These calculated values have been blurred a little, so none is exact.

The approximate PBE0 data give the binding energy (positive if they attract) (La_Al(0) + v_Al(0) → La_Al–v_Al(0)) for v_Al-La_Al in alpha-Al2O3 (remark: La_Al–v_Al(0) can rearrange into a lower defect; the host may rearrange around La_Al–v_Al(0); La_Al–v_Al can rearrange into a lower defect; v_Al can rearrange into a lower defect) as about 2.46 eV.
As for As interstitial migration in cuprite Cu2O (1- charge state) (remark: The lowest form's or the saddle's largest moves, in the smaller cell and then in HSE06, add up to over 0.8 Å, so HSE06's value is less sure), the migration barrier (in all three dimensions) with approximate hybrid DFT (HSE06) comes out at about 1.12 eV.
With the approximate DFT (r2SCAN) functional, the unrelaxed work of separation for crystalline NbTa on an a-Al2O3 substrate, with 7 O/nm² at the interface (remark: a learned potential made the glass) works out to 1.89 J/m².
For the binding energy (positive if they attract) (Cl_O(+1) + v_Zn(-2) → Cl_O–v_Zn(-1)) for v_Zn-Cl_O in zincite (ZnO), the approximate hybrid DFT (HSE06) value is about 2.0 eV.
For a system consisting of the Al0.125Ga0.875As0.4375Sb0.5625/Al0.875Ga0.125As0.4375Sb0.5625 interface (substrate: InP(001)), the approximate HSE06 + spin-orbit coupling hole barrier from the first layer into the second is 0.49 eV.
Evaluating the conduction offset (film less substrate) for the zinc-blende AlSb(110)/cubic Mg3NF3(100) interface with approximate r2SCAN+rVV10 with HSE06 band edges gives -0.65 eV.
With exchange and correlation described by approximate r2SCAN+rVV10 with HSE06 band edges, the electron barrier from the lower sheet into the upper for the 2D heterostructure PtTe2/HfSe2 (remark: unreliable, as it has next to no gap) is 1.13 eV.
For Sn_Ge-Sn_Ge in diamond-cubic Ge, the approximate hybrid DFT (HSE06) binding energy (positive if they attract) (between neutral defects) is about -0.24 eV.
Q: What is the approximate PBE0 transition level above valence band (+2/0) for H_i-H_i in bixbyite Y2O3? A: about 3.3 eV.
For the FeAl/ZnO(10-10) interface (remark: this method failed its lab check), the electron barrier expected from approximate r2SCAN with HSE06 band edges is -0.60 eV.
The short answer is that the approximate HSE06 + spin-orbit coupling hole barrier from the first layer into the second for the Si0.71875Ge0.25Sn0.03125/Ge0.5Si0.5 interface (substrate: Si0.5Ge0.5(001)) is about -0.3 eV.
The approximate hybrid DFT (HSE06) data give the migration barrier (in all three dimensions) for Ag interstitial migration in anatase TiO2 (2+ charge state, unpaired electrons: 1) as about 0.75 eV.
Within the approximate hybrid DFT (HSE06) approximation, the binding energy (positive if they attract) (between neutral defects) for Sr_Zr-N_O in m-ZrO2 (remark: N_O–Sr_Zr(0) has rearranged away from the named sites; the host may rearrange around N_O–Sr_Zr(0); the host may rearrange around Sr_Zr(0)) takes the value 2.7 eV.
With approximate hybrid DFT (HSE06), the metastable transition level below conduction band (+1/0) for Ga_Al-C_Al in α-Al2O3 (R-3c) is 3.58 eV.
When Ni interstitial migration in diamond-cubic C (neutral charge state) is treated with approximate hybrid DFT (HSE06), the migration barrier (in all three dimensions) is 0.64 eV.
Entry for Ca_Al-Ca_Al in wurtzite AlN: approximate hybrid DFT (HSE06) binding energy (positive if they attract) (between neutral defects) = 0.09 eV.
For Be on Si's site next to vanadium (V, which isn't a vacancy) on Si's site in 4H-SiC (P63mc), approximate DFT (r2SCAN) gives the lowest energy found relative to the nearest pair (charge -1, 4.36 Å apart) as 0.49 eV.
